Q: What does ML-HSE06 give for W on Zr's site in CdZr(PO4)2 [P-1] (remark: further charges may be stable)?
A: The charge-state transition level (+1/0) referenced to the VBM is 2.96 eV.

Task: estimate the ML-DD-RSH-CAM result for the hydrogen interstitial in monoclinic BiIn3S4 [Cc] (remark: further charges may be stable).
Answer: charge-state transition level (+1/0) referenced to the VBM 1.24 eV

Q: What does ML-HSE06 give for a substitutional chlorine impurity at the oxygen site in triclinic Zr7GeO16 [P1] (remark: further charges may be stable)?
A: The charge-state transition level (+1/0) referenced to the VBM is 4.66 eV.

Task: estimate the ML-HSE06 result for an arsenic antisite on the silver site in tetragonal AgAlSi2As4 [I-42m] (remark: further charges may be stable).
Answer: charge-state transition level (+1/0) referenced to the VBM 0.47 eV

Q: What does ML-HSE06 give for Hf on La's site in LaF3 [P-3c1] (remark: further charges may be stable)?
A: The charge-state transition level (+1/0) referenced to the VBM is 7.86 eV.

Q: What does ML-r²SCAN with HSE06 band edges give for a substitutional tungsten impurity at the niobium site in orthorhombic Sr16Nb8Te27O9 [Immm] (remark: further charges may be stable)?
A: The charge-state transition level (+1/0) referenced to the VBM is 0.88 eV.

Task: estimate the ML-HSE06 result for As on Se's site in Rh2Ge3Se3 [R-3] (remark: further charges may be stable).
Answer: charge-state transition level (+1/0) referenced to the VBM 0.01 eV

Q: What does ML-HSE06 give for Sb on Ge's site in Cu2CdGeTe4 [I-42m] (remark: further charges may be stable)?
A: The charge-state transition level (+1/0) referenced to the VBM is 0.46 eV.

Q: What does ML-r²SCAN with HSE06 band edges give for interstitial Se in Ba2CoSe2(AsSe4) [P21] (remark: further charges may be stable)?
A: The charge-state transition level (+1/0) referenced to the VBM is 0.41 eV.

Q: What does ML-r²SCAN+rVV10 with HSE06 band edges give for a substitutional strontium impurity at the barium site in rhombohedral BaCeSb2 [R-3m] (remark: further charges may be stable)?
A: The charge-state transition level (+1/0) referenced to the VBM is 0.01 eV.

Q: What does ML-HSE06 give for a substitutional iodine impurity at the tellurium site in orthorhombic SnTe [Pnma] (remark: further charges may be stable)?
A: The charge-state transition level (+1/0) referenced to the VBM is 0.47 eV.

Task: estimate the ML-HSE06 result for a substitutional aluminum impurity at the carbon site in monoclinic Mg3B6C8 [C2/c] (remark: further charges may be stable).
Answer: charge-state transition level (+1/0) referenced to the VBM 0.80 eV

Task: estimate the ML-r²SCAN with HSE06 band edges result for a substitutional europium impurity at the magnesium site in monoclinic MgTi2O2(PO4)2 [P21/c] (remark: further charges may be stable).
Answer: charge-state transition level (+1/0) referenced to the VBM 3.43 eV

Q: What does ML-DD-RSH-CAM give for a native barium interstitial in monoclinic PdBaS3 [C2/m] (remark: further charges may be stable)?
A: The charge-state transition level (+1/0) referenced to the VBM is 1.51 eV.

Task: estimate the ML-HSE06 result for the arsenic vacancy in triclinic Ag2AsPS4 [P1] (remark: further charges may be stable).
Answer: charge-state transition level (+1/0) referenced to the VBM 0.71 eV

Q: What does ML-r²SCAN with HSE06 band edges give for a native oxygen interstitial in orthorhombic Ba2Sr3ZnO6 [Pmm2] (remark: further charges may be stable)?
A: The charge-state transition level (+1/0) referenced to the VBM is 0.43 eV.

Task: estimate the ML-r²SCAN+rVV10 with HSE06 band edges result for a substitutional tin impurity at the sulfur site in rhombohedral KTbS2 [R-3m] (remark: further charges may be stable; 4f levels left out).
Answer: charge-state transition level (+1/0) referenced to the VBM 1.68 eV

Task: estimate the ML-r²SCAN with HSE06 band edges result for the oxygen vacancy in monoclinic Mo3Te2O15 [Cc] (remark: further charges may be stable).
Answer: charge-state transition level (+1/0) referenced to the VBM 2.59 eV

Task: estimate the ML-DD-RSH-CAM result for a substitutional zinc impurity at the cadmium site in hexagonal CdTe [P6422] (remark: further charges may be stable).
Answer: charge-state transition level (+1/0) referenced to the VBM 0.01 eV

Q: What does ML-r²SCAN+rVV10 with HSE06 band edges give for an antimony antisite on the sulfur site in orthorhombic ScSbS3 [Pnma] (remark: further charges may be stable)?
A: The charge-state transition level (+1/0) referenced to the VBM is 0.85 eV.

Q: What does ML-DD-RSH-CAM give for the oxygen vacancy in monoclinic C2H7N4O5PZn [P21/c] (remark: further charges may be stable)?
A: The charge-state transition level (+1/0) referenced to the VBM is 3.97 eV.

Q: What does ML-r²SCAN with HSE06 band edges give for F on O's site in SrMoO4 [I41/a] (remark: further charges may be stable)?
A: The charge-state transition level (+1/0) referenced to the VBM is 3.77 eV.

Q: What does ML-r²SCAN with HSE06 band edges give for a substitutional neodymium impurity at the strontium site in orthorhombic Sr2Ge [Pnma] (remark: further charges may be stable; 4f levels left out)?
A: The charge-state transition level (+1/0) referenced to the VBM is 0.78 eV.

Task: estimate the ML-HSE06 result for the silicon vacancy in monoclinic Ag4CaSi2O7 [Cc] (remark: further charges may be stable).
Answer: charge-state transition level (+1/0) referenced to the VBM 0.42 eV

Task: estimate the ML-HSE06 result for a substitutional fluorine impurity at the oxygen site in orthorhombic In2TiO5 [Pnma] (remark: further charges may be stable).
Answer: charge-state transition level (+1/0) referenced to the VBM 3.69 eV

Q: What does ML-r²SCAN with HSE06 band edges give for a native germanium interstitial in tetragonal CaGeN2 [I-42d] (remark: further charges may be stable)?
A: The charge-state transition level (+1/0) referenced to the VBM is 2.66 eV.

Task: estimate the ML-r²SCAN with HSE06 band edges result for a substitutional ruthenium impurity at the copper site in chalcopyrite-type CuPN2 (remark: further charges may be stable).
Answer: charge-state transition level (+1/0) referenced to the VBM 1.55 eV

Task: estimate the ML-r²SCAN with HSE06 band edges result for a native oxygen interstitial in monoclinic Ca3Zr6CdBi2O19 [Cc] (remark: further charges may be stable).
Answer: charge-state transition level (+1/0) referenced to the VBM 0.84 eV

Q: What does ML-HSE06 give for a native yttrium interstitial in trigonal YDy2N3 [P-3m1] (remark: further charges may be stable; 4f levels left out)?
A: The charge-state transition level (+1/0) referenced to the VBM is 0.94 eV.

Q: What does ML-r²SCAN with HSE06 band edges give for a substitutional chlorine impurity at the oxygen site in monoclinic Lu2SnO4 [P21/c] (remark: further charges may be stable)?
A: The charge-state transition level (+1/0) referenced to the VBM is 2.16 eV.

Task: estimate the ML-DD-RSH-CAM result for the oxygen vacancy in tetragonal La4Si2O7S3 [I41/amd] (remark: further charges may be stable).
Answer: charge-state transition level (+1/0) referenced to the VBM 2.36 eV

Q: What does ML-r²SCAN+rVV10 with HSE06 band edges give for a substitutional phosphorus impurity at the zinc site in trigonal Be3ZnPo4 [P3m1] (remark: further charges may be stable)?
A: The charge-state transition level (+1/0) referenced to the VBM is 0.45 eV.